Neural-network predictions for real and hypothetical materials.

## Hg0.25Cd0.5625Mg0.1875Te/CdTe0.4375Se0.5625 heterostructure, (001) orientation, at the in-plane lattice constant of CdTe
ML-HSE06 + SOC results
remark: this method failed a lab check
hole barrier from the first layer into the second: 0.2 eV

## In0.5625Ga0.4375As0.3125P0.6875/In0.3125Al0.6875As0.9375P0.0625 heterostructure, (001) orientation, at the in-plane lattice constant of InP
ML-HSE06 + SOC results
remark: this method failed a lab check
hole barrier from the first layer into the second: 0.1 eV

## cadmium telluride/Hg0.375Cd0.625S0.25Te0.75 heterostructure, (001) orientation, at the in-plane lattice constant of CdTe
ML-HSE06 + SOC results
remark: this method failed a lab check
hole barrier from the first layer into the second: -0.1 eV

## Ga0.75In0.25N/zinc oxide heterostructure, (0001) orientation, at the in-plane lattice constant of GaN
ML-HSE06 + SOC results
remark: this method failed a lab check
hole barrier from the first layer into the second: 0.2 eV

## ZnTe0.3125Se0.6875/Al0.6875In0.3125As heterostructure, (001) orientation, at the in-plane lattice constant of In0.75Al0.25As
ML-HSE06 + SOC results
remark: this method failed a lab check
hole barrier from the first layer into the second: -0.2 eV

## ZnTe0.75S0.25/AlAs0.1875P0.0625Sb0.75 heterostructure, (001) orientation, at the in-plane lattice constant of In0.375Al0.625As
ML-HSE06 + SOC results
remark: this method failed a lab check
hole barrier from the first layer into the second: -0.5 eV

## Al0.875Ga0.125P0.6875Sb0.3125/aluminum arsenide heterostructure, (001) orientation, at the in-plane lattice constant of Si
ML-HSE06 + SOC results
remark: this method failed a lab check
hole barrier from the first layer into the second: 0.5 eV

## Al0.8125In0.1875N/Zn0.8125Cd0.1875O heterostructure, (10−10) orientation, at the in-plane lattice constant of ZnO
ML-HSE06 + SOC results
remark: this method failed a lab check
hole barrier from the first layer into the second: -0.4 eV

## gallium phosphide/In0.125Ga0.875As0.5P0.5 heterostructure, (001) orientation, at the in-plane lattice constant of In0.0625Al0.9375P
ML-HSE06 + SOC results
remark: this method failed a lab check
hole barrier from the first layer into the second: -0.4 eV

## Zn0.75Mg0.25O/In0.125Al0.5Ga0.375N heterostructure, (10−10) orientation, at the in-plane lattice constant of GaN
ML-HSE06 + SOC results
remark: this method failed a lab check
hole barrier from the first layer into the second: 0.0 eV

## MgS/In0.0625Al0.5625Ga0.375As0.75P0.25 on Zn0.6875Cd0.3125Se(001)
ML-HSE06 + SOC results
remark: this method failed a lab check
hole barrier from the first layer into the second: -2.2 eV

## Hg0.3125Zn0.625Cd0.0625S0.625Se0.375/Hg0.3125Zn0.6875S0.9375Se0.0625 heterostructure, (110) orientation, at the in-plane lattice constant of GaAs
ML-HSE06 + SOC results
remark: this method failed a lab check
hole barrier from the first layer into the second: 0.2 eV

## magnesium sulfide/Ge0.40625Si0.59375 heterostructure, (110) orientation, at the in-plane lattice constant of Ge
ML-HSE06 + SOC results
remark: this method failed a lab check
hole barrier from the first layer into the second: -2.4 eV

## Hg0.5Zn0.0625Cd0.4375Se0.4375Te0.5625/MgTe0.875Se0.125 heterostructure, (001) orientation, at the in-plane lattice constant of CdTe
ML-HSE06 + SOC results
remark: this method failed a lab check
hole barrier from the first layer into the second: 0.7 eV

## Ga0.875In0.125N/In0.3125Al0.5625Ga0.125N heterostructure, (10−10) orientation, at the in-plane lattice constant of In0.125Ga0.875N
ML-HSE06 + SOC results
remark: this method failed a lab check
hole barrier from the first layer into the second: 0.1 eV

## zinc selenide/CdSe0.1875S0.8125 heterostructure, (001) orientation, at the in-plane lattice constant of InP
ML-HSE06 + SOC results
remark: this method failed a lab check
hole barrier from the first layer into the second: 0.5 eV

## germanium/Ge0.0625Si0.9375 heterostructure, (001) orientation, at the in-plane lattice constant of Si0.78125Ge0.21875
ML-HSE06 + SOC results
remark: this method failed a lab check
hole barrier from the first layer into the second: 0.9 eV

## In0.4375Al0.5625As0.25Sb0.75/In0.75Ga0.25As0.0625Sb0.9375 heterostructure, (001) orientation, at the in-plane lattice constant of InAs
ML-HSE06 + SOC results
remark: this method failed a lab check
hole barrier from the first layer into the second: -0.5 eV

## InSb0.125As0.875/In0.5625Al0.1875Ga0.25As heterostructure, (001) orientation, at the in-plane lattice constant of GaAs
ML-HSE06 + SOC results
remark: this method failed a lab check
hole barrier from the first layer into the second: 0.5 eV

## Ga0.5In0.5P/Ge0.90625Si0.09375 heterostructure, (001) orientation, at the in-plane lattice constant of GaP
ML-HSE06 + SOC results
remark: this method failed a lab check
hole barrier from the first layer into the second: -1.0 eV

## InSb0.3125P0.6875/MgSe0.8125S0.1875 heterostructure, (001) orientation, at the in-plane lattice constant of GaAs0.0625Sb0.9375
ML-HSE06 + SOC results
remark: this method failed a lab check
hole barrier from the first layer into the second: 1.9 eV

## In0.625Ga0.375As0.6875P0.3125/Ga0.125In0.875As heterostructure, (001) orientation, at the in-plane lattice constant of In0.5Al0.5As0.375P0.625
ML-HSE06 + SOC results
remark: this method failed a lab check
hole barrier from the first layer into the second: -0.3 eV

## InAs/GaAs0.25Sb0.75 on AlP0.1875Sb0.8125(110)
ML-HSE06 + SOC results
remark: this method failed a lab check
hole barrier from the first layer into the second: -0.5 eV

## In0.25Al0.75As0.375Sb0.625/InP on ZnSe(001)
ML-HSE06 + SOC results
remark: this method failed a lab check
hole barrier from the first layer into the second: 0.9 eV